Machine-learning estimates, not calculations

| crystal | theory | remark | result |
|---|---|---|---|
| CsCl-type TbZn(110) deposited on hexagonal HfB$_2$(10-11) | estimated r²SCAN+rVV10 | - | work per unit area to separate the interface into two free surfaces 2.86 J/m^2 |
| cubic LaRu$_2$(110) deposited on monoclinic Lu$_2$WO$_6$(001) | estimated r²SCAN+rVV10 | this method failed a lab check: work of separation | work per unit area to separate the interface into two free surfaces 2.46 J/m^2 |
| cubic HoTl(110) deposited on hexagonal Mg(0001) | estimated r²SCAN+rVV10 | - | work per unit area to separate the interface into two free surfaces 1.47 J/m^2 |
| P63/mmc V2GaC(10-10) on P63/mmc Zr3Al3C5(0001) | estimated r²SCAN+rVV10 | - | work per unit area to separate the interface into two free surfaces 1.69 J/m^2 |
| fcc Pt(111) deposited on monoclinic Ta$_2$Se$_3$(10-1) | estimated r²SCAN+rVV10 | - | work per unit area to separate the interface into two free surfaces 1.51 J/m^2 |
| Pm-3m TiRe(110) on P63/mmc Ru(0001) | estimated r²SCAN+rVV10 | - | work per unit area to separate the interface into two free surfaces 5.79 J/m^2 |
| P63/mmc Lu(10-11) on Pm-3m AuZn(100) | estimated r²SCAN+rVV10 | - | work per unit area to separate the interface into two free surfaces 3.66 J/m^2 |
| P6/mmm NbB2(10-11) on P63/mmc Ti(0001) | estimated r²SCAN+rVV10 | - | work per unit area to separate the interface into two free surfaces 4.38 J/m^2 |
| fcc Au(111) deposited on bcc Na(111) | estimated r²SCAN+rVV10 | - | work per unit area to separate the interface into two free surfaces 1.58 J/m^2 |
| Pna21 CdP2(010) on Fm-3m CaO(100) | estimated r²SCAN+rVV10 | - | work per unit area to separate the interface into two free surfaces 0.5 J/m^2 |
| P63/mmc NiSb(10-10) on Fd-3m YRh2(110) | estimated r²SCAN+rVV10 | - | work per unit area to separate the interface into two free surfaces 2.83 J/m^2 |
| orthorhombic BaCeO$_3$(001) deposited on β-KBiS$_2$(10-14) | estimated r²SCAN+rVV10 | - | work per unit area to separate the interface into two free surfaces 0.68 J/m^2 |
| C15 HfMo$_2$(111) deposited on tetragonal CrO$_2$(101) | estimated r²SCAN+rVV10 | - | work per unit area to separate the interface into two free surfaces 4.4 J/m^2 |
| orthorhombic Hf$_3$AlN(001) deposited on trigonal Ho$_2$O$_2$Se(0001) | estimated r²SCAN+rVV10 | this method failed a lab check: work of separation | work per unit area to separate the interface into two free surfaces 2.11 J/m^2 |
| rhombohedral Bi$_4$Se$_3$(0001) deposited on tetragonal Bi$_2$O$_2$Se(101) | estimated r²SCAN+rVV10 | this method failed a lab check: work of separation | work per unit area to separate the interface into two free surfaces 0.35 J/m^2 |
| Ru(0001) coating on NiSi(210) | estimated r²SCAN+rVV10 | this method has passed no lab check, and failed one on pairs that react | reversible work per unit area to separate the interface into two free surfaces 4.27 J/m^2 |
| Pt$_3$Sn(111) coating on MgCO$_3$(10−14) | estimated r²SCAN+rVV10 | this method failed a lab check: a work of adhesion's change between two substrates | reversible work per unit area to separate the interface into two free surfaces 0.5 J/m^2 |
| tetragonal WB(001) deposited on orthorhombic CoB(001) | estimated r²SCAN+rVV10 | - | work per unit area to separate the interface into two free surfaces 4.73 J/m^2 |
| Fm-3m Rh2P(111) on Cmce BaB2Se6(001) | estimated r²SCAN+rVV10 | this method failed a lab check: work of separation | work per unit area to separate the interface into two free surfaces 0.9 J/m^2 |
| rock-salt LiH(100) deposited on cubic Cu$_3$TaS$_4$(100) | estimated r²SCAN+rVV10 | - | work per unit area to separate the interface into two free surfaces 0.75 J/m^2 |
| orthorhombic FeAl$_6$(100) deposited on cubic HfO$_2$(110) | estimated r²SCAN+rVV10 | this method failed a lab check: work of separation | work per unit area to separate the interface into two free surfaces 1.96 J/m^2 |
| orthorhombic CaSO$_4$(001) deposited on trigonal Li$_2$CeP$_2$(0001) | estimated r²SCAN+rVV10 | - | work per unit area to separate the interface into two free surfaces 0.39 J/m^2 |
| Ni(001) coating on β-gallia-type Ga$_2$O$_3$(100) | estimated r²SCAN+rVV10 | this method failed a lab check: a work of adhesion's change between two substrates | reversible work per unit area to separate the interface into two free surfaces 1.24 J/m^2 |
| tetragonal AgInSe$_2$(101) deposited on foordite SnNb$_2$O$_6$(100) | estimated r²SCAN+rVV10 | - | work per unit area to separate the interface into two free surfaces 0.42 J/m^2 |
| orthorhombic Ru$_2$Si(001) deposited on cubic LaS(100) | estimated r²SCAN+rVV10 | - | work per unit area to separate the interface into two free surfaces 2.41 J/m^2 |
| rhombohedral PdCoO$_2$(0001) deposited on orthorhombic ScAlO$_3$(100) | estimated r²SCAN+rVV10 | this method failed a lab check: work of separation | work per unit area to separate the interface into two free surfaces 2.44 J/m^2 |
| orthorhombic CaNb$_2$O$_4$(010) deposited on cubic Ge(111) | estimated r²SCAN+rVV10 | - | work per unit area to separate the interface into two free surfaces 1.32 J/m^2 |
| body-centered tetragonal In(110) deposited on cubic RbH(110) | estimated r²SCAN+rVV10 | this method failed a lab check: work of separation | work per unit area to separate the interface into two free surfaces 0.69 J/m^2 |
| tetragonal XeF$_2$(101) deposited on sulvanite-type Cu$_3$VSe$_4$(100) | estimated r²SCAN+rVV10 | - | work per unit area to separate the interface into two free surfaces 0.49 J/m^2 |
| D022 NbGa$_3$(001) deposited on orthorhombic SrRuO$_3$(100) | estimated r²SCAN+rVV10 | - | work per unit area to separate the interface into two free surfaces 2.49 J/m^2 |
| Fm-3m Ir(100) on Fm-3m LaSe(100) | estimated r²SCAN+rVV10 | - | work per unit area to separate the interface into two free surfaces 3.05 J/m^2 |
| Al$_3$Sc(111) coating on RuB$_2$(110) | estimated r²SCAN+rVV10 | this method has passed no lab check, and failed one on pairs that react | reversible work per unit area to separate the interface into two free surfaces 3.29 J/m^2 |